A fitted model's guesses for real and hypothetical materials (not first-principles results):

ML-r2SCAN+U run on MgCoSnO4 (Imma) finished: equivalent Debye temperature for the first phonon frequency moment = 702 K
ML-r2SCAN+rVV10 run on Rb4CaPBr7F6 (R-3c) finished: equivalent Debye temperature for the first phonon frequency moment = 344 K
ML-r2SCAN+rVV10 run on Na2AlBiTe2Se2 (P-1) finished: equivalent Debye temperature for the first phonon frequency moment = 250 K
ML-r2SCAN run on YH2PO4 (Pna21) finished: equivalent Debye temperature for the first phonon frequency moment = 1383 K
ML-r2SCAN run on KCa2Ga3As4O14 (P1) finished: equivalent Debye temperature for the first phonon frequency moment = 676 K
ML-r2SCAN run on Zr3Ta2TiNiO13 (P212121) finished: equivalent Debye temperature for the first phonon frequency moment = 696 K
ML-r2SCAN+U run on ScRhMoO6 (P-31c) finished: equivalent Debye temperature for the first phonon frequency moment = 734 K
ML-r2SCAN run on ScAg3S3 (R-3) finished: equivalent Debye temperature for the first phonon frequency moment = 284 K
ML-r2SCAN run on BaGa2Cl6F10 (P1) finished: equivalent Debye temperature for the first phonon frequency moment = 470 K
ML-r2SCAN run on Rb4NaSnWO3F9 (R3m) finished: equivalent Debye temperature for the first phonon frequency moment = 482 K
ML-r2SCAN run on Ca2Nb2O7 (Imma) finished: equivalent Debye temperature for the first phonon frequency moment = 657 K
ML-r2SCAN run on Nb2TiSn (Fm-3m) finished: equivalent Debye temperature for the first phonon frequency moment = 315 K
ML-r2SCAN+rVV10 run on TlScS2 (R-3m) finished: equivalent Debye temperature for the first phonon frequency moment = 329 K
ML-r2SCAN run on Y4Ti3GeO14 (R-3m) finished: equivalent Debye temperature for the first phonon frequency moment = 687 K
ML-r2SCAN+U run on SrMnFeO6 (P312) finished: equivalent Debye temperature for the first phonon frequency moment = 708 K
ML-r2SCAN run on In9Sn2Pd6 (P-3m1) finished: equivalent Debye temperature for the first phonon frequency moment = 203 K